Mg3Zn2O5 (C2/m), Cr on Mg's site / an ML model of the study of a defect (r²SCAN, against HSE06's band edges) (remark: further charges may be stable) / defect's formation energy in mid-gap, under the growth that favours it: -0.16 eV
BiGd9O15 (P-1, no. 2), Cu-for-Gd substitution / an ML model of the study of a defect (r²SCAN, against HSE06's band edges) (remark: further charges may be stable) / defect's formation energy in mid-gap, under the growth that favours it: 0.30 eV
SrGe4O9 (P-6c2, no. 188), N-for-O substitution, growth conditions most conducive to defect formation / ML-r²SCAN with HSE06 band edges (remark: further charges may be stable) / formation energy with Fermi level in mid gap: 2.76 eV
MgF2 (Pa-3, no. 205), O-for-F substitution / an ML model of the study of a defect (r²SCAN, against HSE06's band edges) (remark: further charges may be stable) / defect's formation energy in mid-gap, under the growth that favours it: 1.66 eV
AuHfSb (F-43m, no. 216), N-for-Sb substitution, growth conditions most conducive to defect formation / ML-r²SCAN with HSE06 band edges (remark: further charges may be stable) / formation energy with Fermi level in mid gap: 4.88 eV
ordered Sc0.25Al0.75N (Pnma, no. 62), N vacancy defect, growth conditions most conducive to defect formation / ML-r²SCAN with HSE06 band edges (remark: further charges may be stable) / formation energy with Fermi level in mid gap: 1.04 eV
CuLaCaSeS2 (Cmcm, no. 63), Cu antisite on the Se site, growth conditions most conducive to defect formation / ML-r²SCAN with HSE06 band edges (remark: further charges may be stable) / formation energy with Fermi level in mid gap: 2.39 eV
InSbS3 (P2_1/m, no. 11), S interstitial, growth conditions most conducive to defect formation / ML-r²SCAN+rVV10 with HSE06 band edges (remark: further charges may be stable) / formation energy with Fermi level in mid gap: 1.02 eV
BeO (P63mc), V on Be's site, in the growth that favours it most / ML-r²SCAN with HSE06 band edges (remark: further charges may be stable) / formation energy with Fermi level in mid gap: 3.00 eV
Al2BeO4 (P3m1, no. 156), N-for-O substitution / an ML model of the study of a defect (r²SCAN, against HSE06's band edges) (remark: further charges may be stable) / defect's formation energy in mid-gap, under the growth that favours it: 1.00 eV
benitoite-type BaSi4O9, Cl-for-O substitution, growth conditions most conducive to defect formation / ML-r²SCAN with HSE06 band edges (remark: further charges may be stable) / formation energy with Fermi level in mid gap: 2.38 eV
ordered Sr0.5Ca0.5S3 (C2, no. 5), F-for-S substitution, growth conditions most conducive to defect formation / ML-r²SCAN with HSE06 band edges (remark: further charges may be stable) / formation energy with Fermi level in mid gap: 0.93 eV
MoBi6O12 (R-3, no. 148), O interstitial, growth conditions most conducive to defect formation / ML-r²SCAN with HSE06 band edges (remark: further charges may be stable) / formation energy with Fermi level in mid gap: 1.25 eV
Bi2W3O12 (Pca21), interstitial H / an ML model of the study of a defect (r²SCAN, against HSE06's band edges) (remark: further charges may be stable) / defect's formation energy in mid-gap, under the growth that favours it: -0.30 eV
Al2Cd3Ge3O12 garnet, Cd interstitial, growth conditions most conducive to defect formation / ML-r²SCAN with HSE06 band edges (remark: further charges may be stable) / formation energy with Fermi level in mid gap: 2.95 eV
In8As7P (F-43m), Ge on In's site, in the growth that favours it most / ML-r²SCAN+rVV10 with HSE06 band edges (remark: further charges may be stable) / formation energy with Fermi level in mid gap: -0.07 eV
N-phase NbNaO3, H interstitial, growth conditions most conducive to defect formation / ML-r²SCAN with HSE06 band edges (remark: further charges may be stable) / formation energy with Fermi level in mid gap: -0.16 eV
MgSiP2 (Pna2_1, no. 33), Sc-for-Mg substitution, growth conditions most conducive to defect formation / ML-r²SCAN with HSE06 band edges (remark: further charges may be stable) / formation energy with Fermi level in mid gap: 1.14 eV
Al3AgB2S8 (Pbam), Sb on S's site, in the growth that favours it most / ML-r²SCAN+rVV10 with HSE06 band edges (remark: further charges may be stable) / formation energy with Fermi level in mid gap: 2.48 eV
MgLu2S4 (Fd-3m, no. 227), S vacancy defect / an ML model of the study of a defect (r²SCAN+rVV10, against HSE06's band edges) (remark: further charges may be stable) / defect's formation energy in mid-gap, under the growth that favours it: 0.58 eV
HgMgSeS (R3m, no. 160), P-for-S substitution / an ML model of the study of a defect (r²SCAN+rVV10, against HSE06's band edges) (remark: further charges may be stable) / defect's formation energy in mid-gap, under the growth that favours it: 1.21 eV
Ag2CdGeTe2Se2 (C2), Sr on Ag's site, in the growth that favours it most / ML-r²SCAN+rVV10 with HSE06 band edges (remark: further charges may be stable) / formation energy with Fermi level in mid gap: 1.46 eV
Ge3Ir2S3 (R-3, no. 148), P-for-S substitution, growth conditions most conducive to defect formation / ML-r²SCAN with HSE06 band edges (remark: further charges may be stable) / formation energy with Fermi level in mid gap: -0.22 eV
Bi2O2(SO3) (Aem2), Bi vacancy, in the growth that favours it most / ML-r²SCAN+rVV10 with HSE06 band edges (remark: further charges may be stable) / formation energy with Fermi level in mid gap: 0.91 eV